Estimated by a model fitted to DFT

Formula & Method & Remark & Work of separation [J/m²] \\
\hline
cubic YH$_2$ (111) deposited on PbFCl-type BaHCl (001) & ML-r2SCAN+rVV10 & this method failed a lab check: work of separation & 0.3 \\
cubic NbO (100) deposited on cubic Pd$_{13}$Te$_3$ (100) & ML-r2SCAN+rVV10 & - & 3.3 \\
cubic Ba$_2$MgWO$_6$ (100) deposited on orthorhombic Sr$_3$Sn$_2$O$_7$ (100) & ML-r2SCAN+rVV10 & - & 2.7 \\
rhombohedral MgAl$_2$Se$_4$ (0001) deposited on 4H-CdBr$_2$ (0001) & ML-r2SCAN+rVV10 & - & 0.2 \\
α-Al (111) deposited on orthorhombic TiSi (110) & ML-r2SCAN+rVV10 & - & 2.2 \\
trigonal Ag$_2$BaS$_2$ (0001) deposited on PbFCl-type CaHBr (001) & ML-r2SCAN+rVV10 & - & 0.4 \\
hexagonal PdTe (0001) deposited on cubic SrCl$_2$ (111) & ML-r2SCAN+rVV10 & this method failed a lab check: work of separation & 0.4 \\
P-3m1 SiTe2(0001) on Fd-3m C(111) & ML-r2SCAN+rVV10 & this method failed a lab check: work of separation & 2 \\